Surrogate-model predictions

tetragonal Si₃Ge(112) [diamond structure (110)] with a cubic NiAl(110) overlayer was studied in ML-r2SCAN+rVV10 (remark: this method failed a lab check: work of separation), where its work per unit area to separate the interface into two free surfaces equals 2.47 J m⁻².

orthorhombic BiInO₃(010) with a γ-Mg₂GeO₄(110) overlayer was studied in ML-r2SCAN+rVV10, where its work per unit area to separate the interface into two free surfaces equals 2.47 J m⁻².

rhombohedral CuInO₂(011̄2) with a trigonal CdAs₂O₆(101̄0) overlayer was studied in ML-r2SCAN+rVV10, where its work per unit area to separate the interface into two free surfaces equals 0.94 J m⁻².

cubic AuZn(100) with a hexagonal MnSb(101̄0) overlayer was studied in ML-r2SCAN+rVV10, where its work per unit area to separate the interface into two free surfaces equals 1.65 J m⁻².

tetragonal CaMoO₄(101) with a D0a Cu₃Al(001) overlayer was studied in ML-r2SCAN+rVV10 (remark: this method failed a lab check: work of separation), where its work per unit area to separate the interface into two free surfaces equals 0.86 J m⁻².

Zr(0001) on PbF2(111) (fluorite structure) was studied in ML-r2SCAN+rVV10 (remark: this method failed a lab check: a work of adhesion's change between two substrates), where its reversible work per unit area to separate the interface into two free surfaces equals 2.27 J m⁻².

rhombohedral Sb₂TeSe₂(0001) with a B2 NdZn(100) overlayer was studied in ML-r2SCAN+rVV10 (remark: this method failed a lab check: work of separation), where its work per unit area to separate the interface into two free surfaces equals 2.04 J m⁻².

Im-3m Na(111) on P63/mmc NiSb(0001) was studied in ML-r2SCAN+rVV10, where its work per unit area to separate the interface into two free surfaces equals 1.44 J m⁻².

β-Zr₂N₂S(0001) with a cubic BaF₂(111) overlayer was studied in ML-r2SCAN+rVV10, where its work per unit area to separate the interface into two free surfaces equals 0.55 J m⁻².

rhombohedral CaGa₂As₂(101̄4) with an orthorhombic ZrGe₂(001) overlayer was studied in ML-r2SCAN+rVV10 (remark: this method failed a lab check: work of separation), where its work per unit area to separate the interface into two free surfaces equals 1.01 J m⁻².

cubic InP(110) with a cubic Ge(100) overlayer was studied in ML-r2SCAN+rVV10, where its work per unit area to separate the interface into two free surfaces equals 1.28 J m⁻².

Ta(110) bonded to fluorite-type PbF₂(110) was studied in ML-r2SCAN+rVV10 (remark: this method failed a lab check: a work of adhesion's change between two substrates), where its reversible work per unit area to separate the interface into two free surfaces equals 1.6 J m⁻².

hexagonal Ti₃Se₄(101̄0) with a pyrite-type PdAs₂(110) overlayer was studied in ML-r2SCAN+rVV10, where its work per unit area to separate the interface into two free surfaces equals 1.36 J m⁻².

Within ML-r2SCAN+rVV10, cubic CaTe(100) with a cubic Ca₃BiN(100) overlayer is found to have a work per unit area to separate the interface into two free surfaces of 0.73 J m⁻².

Pm-3m LaPd3(100) on I4/mcm Ta2B(001) was studied in ML-r2SCAN+rVV10, where its work per unit area to separate the interface into two free surfaces equals 4.87 J m⁻².

Fe(110) bonded to scheelite-type SrMoO₄(001) was studied in ML-r2SCAN+rVV10 (remark: this method failed a lab check: a work of adhesion's change between two substrates), where its reversible work per unit area to separate the interface into two free surfaces equals 1.18 J m⁻².

tetragonal K₂MgH₄(001) with a tetragonal HfSiS(001) overlayer was studied in ML-r2SCAN+rVV10 (remark: this method failed a lab check: work of separation), where its work per unit area to separate the interface into two free surfaces equals 0.27 J m⁻².

Within ML-r2SCAN+rVV10, orthorhombic V₂MoO₈(010) with a hexagonal NbSi₂(0001) overlayer (remark: this method failed a lab check: work of separation) is found to have a work per unit area to separate the interface into two free surfaces of 2.21 J m⁻².

Within ML-r2SCAN+rVV10, V(110) bonded to rock salt-type KCl(001) (remark: this method failed a lab check: a work of adhesion's change between two substrates) is found to have a reversible work per unit area to separate the interface into two free surfaces of 0.43 J m⁻².

Within ML-r2SCAN+rVV10, AgMg(110) on BeAl2O4(100) (olivine structure) (remark: this method failed a lab check: a work of adhesion's change between two substrates) is found to have a reversible work per unit area to separate the interface into two free surfaces of 1.97 J m⁻².

P63/mmc C(0001) on C2/m Ni3Sn4(100) was studied in ML-r2SCAN+rVV10, where its work per unit area to separate the interface into two free surfaces equals 0.81 J m⁻².

L12 PaIr₃(100) with a hexagonal Ti(101̄0) overlayer was studied in ML-r2SCAN+rVV10, where its work per unit area to separate the interface into two free surfaces equals 6.43 J m⁻².

Within ML-r2SCAN+rVV10, Sb(0001) bonded to ζ-Fe2N-type Mo₂C(111) (remark: this method has passed no lab check, and failed one on pairs that react) is found to have a reversible work per unit area to separate the interface into two free surfaces of 1.81 J m⁻².

Within ML-r2SCAN+rVV10, B1 NaI(100) with a monoclinic GdNbO₄(110) overlayer is found to have a work per unit area to separate the interface into two free surfaces of 0.53 J m⁻².